Within ML-r2SCAN with HSE06 band edges, Sm on Cd's site in AgCd2GaS4 (Pmn21) (in the growth that favours it most) (remark: further charges may be stable) is found to have a ΔH_f (E_F = E_VBM + E_g/2) of 0.9 eV.
Within an ML model of the study of a defect (r2SCAN, against HSE06's band edges), interstitial H in GaAl3O6 (R-3) (remark: further charges may be stable) is found to have a defect formation energy E_f (E_F at midgap, most favorable chemical potentials) of 1.7 eV.
An O substitutional on S (O_S) in tetragonal CuZn2AlS4 (I-42m) (in the growth that favours it most) was studied in ML-r2SCAN with HSE06 band edges (remark: further charges may be stable), where its ΔH_f (E_F = E_VBM + E_g/2) equals 1.8 eV.
Pt on Cs's site in Cs2PdPt2S4 (Fmmm) (in the growth that favours it most) was studied in ML-r2SCAN with HSE06 band edges (remark: further charges may be stable), where its ΔH_f (E_F = E_VBM + E_g/2) equals 2.0 eV.
An Ag monovacancy (V_Ag) in monoclinic Ag3Tm2InSe6 (C2/m) (in the growth that favours it most) was studied in ML-r2SCAN+rVV10 with HSE06 band edges (remark: further charges may be stable), where its ΔH_f (E_F = E_VBM + E_g/2) equals -0.1 eV.
Pd on Cd's site in CdZn7S8 (F-43m) (in the growth that favours it most) was studied in ML-r2SCAN with HSE06 band edges (remark: further charges may be stable), where its ΔH_f (E_F = E_VBM + E_g/2) equals 0.9 eV.
A Ga substitutional on Ge (Ga_Ge) in monoclinic Ge2SiO6 (C2/c) (in the growth that favours it most) was studied in ML-r2SCAN with HSE06 band edges (remark: further charges may be stable), where its ΔH_f (E_F = E_VBM + E_g/2) equals 1.0 eV.
Within ML-r2SCAN with HSE06 band edges, interstitial H in BaWO4 (P21/c) (in the growth that favours it most) (remark: further charges may be stable) is found to have a ΔH_f (E_F = E_VBM + E_g/2) of 0.2 eV.